Learned estimates of DFT results for materials that may not exist

With ML-r2SCAN, we obtain for the (001) surface of tetragonal Zr₄Co₄Ge₇ (I4/mmm, tetragonal) a surface energy of 1.7 J/m^2.
Calculations on tetragonal BaMgZrTe₄ (I-4, tetragonal) with ML-r2SCAN+rVV10, with HSE06's ε∞ yield a static dielectric constant κ of 12.
Calculations on Si11B31 (P1) with ML-r2SCAN yield a plasma energy ħω_p of 1.8 eV.
With ML-r2SCAN+U, we obtain for tavorite-type iron fluorosulfate (P-1, triclinic) (remark: without LO-TO splitting) a highest phonon wavenumber at q = 0 (without LO–TO splitting) of 1197 cm⁻¹.
Calculations on Cu and Al on each other's sites in hexagonal CaCuAl (P-62m, hexagonal) (charge: 0) with ML-r2SCAN yield a formation energy of a close antisite pair of 0.4 eV.
Calculations on Li4NiZnGe2 (P-4m2) with ML-r2SCAN+rVV10 yield an incompressibility of 72 GPa.
With ML-r2SCAN with HSE06 band edges, we obtain for Sn on Ga's site in GaAlP2 (R3m) (in the growth that favours it most) (remark: further charges may be stable) a formation energy for E_F in the middle of the band gap of 0.2 eV.
With ML-r2SCAN, we obtain for zirconium in molybdenum at 400 K a grain boundary segregation free energy of -0.7 eV.
With ML-r2SCAN, we obtain for ZrH/α-Ga₂O₃ (11-20) an energy per unit interface area of -5.1 J/m^2.
Calculations on the (001) surface of orthorhombic LiSrGe₂ (Pnma, orthorhombic) with ML-r2SCAN yield a work function φ of 3.2 eV.
With ML-r2SCAN, quasi-harmonic to first order, we obtain for triclinic Fe₄Se₅S₂ (P-1, triclinic) a r²SCAN orientation-averaged coefficient of linear thermal expansion at 300 K of 15 10⁻⁶/K.
Calculations on the (100) surface of Li2BaGeS4 (I-42m) with ML-r2SCAN+rVV10 yield a surface energy of 0.6 J/m^2.
With ML-r2SCAN, we obtain for monoclinic Si₂AsPN₆ (P2₁, monoclinic) a r2SCAN-calculated ε_inf of 4.1.
With ML-r2SCAN, we obtain for cubic LiLaMg₄Nb₃Os₄ (Im-3m, cubic) an incompressibility of 123 GPa.
Calculations on glassy GeSbTeSe (atomic ratio Ge:Sb:Te:Se = 15:13:31:41) with ML-r2SCAN+rVV10 (remark: a learned potential made the glass) yield a gravimetric density of 5.0 g cm⁻³.
With ML-r2SCAN, we obtain for orthorhombic Zr₁₅Ti₄H₉Pt₂ (Cmcm, orthorhombic) an enthalpy of formation of -0.5 eV/atom.
Calculations on orthorhombic Hf₅Sb₃ (Pnma, orthorhombic) with ML-r2SCAN yield an enthalpy of formation of -0.5 eV/atom.
With ML-r2SCAN with HSE06 band edges, we obtain for C substituting for S (CS) in trigonal Li₄P₂S₆ (lithium hexathiohypodiphosphate) (P-3m1, trigonal) (remark: further charges may be stable) a trap level E_t − E_v (0/1-) of 1.7 eV.
Calculations on TlPdPS4 (I4/mcm) (at 300 K) with ML-r2SCAN+rVV10 yield an isotopically pure lattice thermal conductivity of 1.0 W/m·K.
Calculations on RbV2SI3Br4 (P-3) with ML-r2SCAN yield a r2SCAN-calculated ε_inf of 5.6.
With ML-r2SCAN+rVV10, we obtain for monoclinic BaLa₂Te₇Pb (P2₁, monoclinic) an electron effective mass m* of 0.3 m_e.
With ML-r2SCAN+rVV10 with HSE06 band edges, we obtain for the P6₁ In₂Se₃ (10-10)/P6₃mc ZnS (0001)B [4H polytype] heterointerface, lattice match 3 a valence-band offset (In₂Se₃ minus ZnS) of 0.6 eV.
Calculations on tetragonal Sr₂PrZr₃Mn₁₂Ge₁₂ (P4/mmm, tetragonal) with ML-r2SCAN yield a plasma energy ħω_p of 1.7 eV.
With ML-r2SCAN+rVV10 with HSE06 band edges, we obtain for Im-3m W(110) on Cmc21 Si2N2O(100) (remark: this method failed a lab check) an electron injection barrier of 3.8 eV.